Output of a DFT surrogate for known or invented materials:

compound, space group, case, functional, result
In4Ag11Rh, Cmcm, -, ML-DFT-r2SCAN, magnetic moment 0.000 μB/atom
Co3CaP8O24, C2, -, ML-r²SCAN+U, second-order elastic constant C33 113 GPa
MgSr2N, Cmcm, -, ML-r²SCAN+rVV10, lowest of the three principal unscreened plasma energies 1.08 eV
CdCo2Te3O8Cl2, P2/c, -, ML-r²SCAN+rVV10, "m*_DOS,h 7.3 m_0"
CdZnSe2, P-4m2, -, ML-DFT-r2SCAN, maximum piezoelectric energy-harvesting figure of merit (FOM) 0.30 GPa
Al4Zn3PtSr2, P-4m2, -, ML-DFT-r2SCAN, lowest of the three principal unscreened plasma energies 4.25 eV
IrMo2, I4/mmm, -, ML-DFT-r2SCAN, calculated density 14.2 g cm⁻³
Mn2O3, C2/c, "neutral vacant manganese site, Mn-rich", ML-r²SCAN+U, change in total magnetic moment 4.13 μB